At the ML-r²SCAN+U level, RbNaTlMo2F12 in P-1 shows a total magnetic moment per atom of 0.183 μB/atom. At the ML-DFT (r2SCAN) level, CaPt2Ti6Au4 in Immm shows a total magnetic moment per atom of 0.001 μB/atom.